Source of all values: a machine-learned model estimating the named method's output, not calculations or measurements. Some random noise has been added.

Question: For Ag on B's site next to interstitial Sc in cubic BAs (F-43m), what is the binding energy (positive if they attract) (between neutral defects) in ML-HSE06 hybrid DFT? Answer: about 2.4 eV.
At the ML-HSE06 hybrid DFT level, the pair binding strength (energy by which the neutral pair lies below its separate neutral constituents) for the nearest-neighbour pair of an extra S atom on the monolayer and the O_Se substitutional defect in 1L-MoSe2 is -0.04 eV.
For the Ba–Sb complex (Ba<sub>Si</sub>–Sb<sub>C</sub>) in zincblende SiC, the ML-HSE06 hybrid DFT binding energy (positive if they attract) (between neutral defects) is about 0.8 eV.
Entry for an Au substitutional on Ga adjacent to a Sr substitutional on Ga (Au_Ga–Sr_Ga) in GaAs: ML-HSE06 hybrid DFT binding energy of the complex (positive = bound) for neutral defects = about 0.76 eV.
The ML-HSE06 hybrid DFT result for the pairwise binding energy of the nearest-neighbour configuration of an added B atom on top of the layer and Pt occupying one Te site in 1L-MoTe2 (remark: all defects neutral) is 1.6 eV.
We consider a complex of a substitutional Cr impurity at the Be site and a substitutional Br impurity at the O site in bromellite (BeO), for which the ML-HSE06 hybrid DFT binding energy of the complex (energy cost of separating the pair) for neutral defects is about 0.7 eV.
If ML-HSE06 hybrid DFT is used for a cobalt interstitial paired with a vanadium interstitial in hexagonal La₂O₃, the resulting Eb (isolated defects minus complex) for neutral pair from neutral constituents is 1.3 eV.
For the Br–As complex (BrC–AsC) in 4H-carborundum, ML-HSE06 hybrid DFT gives the binding energy E_b (neutral pair from neutral constituents, positive means attraction) as 0.22 eV.
For reference, the ML-HSE06 hybrid DFT E$_{bind}$ (neutral defects, positive if bound) for cadmium-site magnesium complexed with molybdenum at an interstitial site in CdTe is 0.5 eV.
The binding energy (cost of moving the two defects far apart, all species neutral) for a vacancy left by a missing Se atom paired with an added vanadium atom on top of the layer at nearest-neighbour distance in 1L-MoSe2, according to ML-HSE06 hybrid DFT, is 2.35 eV.
Based on ML-HSE06 hybrid DFT, the binding energy E_b (positive means attraction) for neutral defects for the Mg-Si pair (Mg_Ga–Si_As) in cubic GaAs is estimated at -0.06 eV.
Checked the ML-HSE06 hybrid DFT binding energy (drop in energy from two distant neutral defects to one neutral pair) for the nearest-neighbour configuration of one Mn atom adsorbed on the sheet and the Mo adatom in 1L-MoTe2 and got about 0.27 eV.
[ML-HSE06 hybrid DFT] The complex binding energy (isolated defects minus complex) for neutral pair from neutral constituents for H on P's site next to S on P's site in zinc-blende InP (F-43m) is 1.0 eV.
Using ML-HSE06 hybrid DFT, we find that the association energy (neutral pair from neutral constituents, isolated defects minus complex) for Sb on Si's site next to interstitial H in Si2N2O (Cmc21) is about 1.5 eV.
ML-HSE06 hybrid DFT complex binding energy for neutral defects (positive means attraction) for a vacancy of Zr next to B on Zr's site in HfZrO4 (Pc, an ordered alloy): about 0.56 eV.
The ML-HSE06 hybrid DFT functional places the binding energy E_b (neutral defects, positive means attraction) for S on the O site neighboring C in an interstitial position in rutile germanium dioxide (P4_2/mnm, tetragonal) at about 0.4 eV.
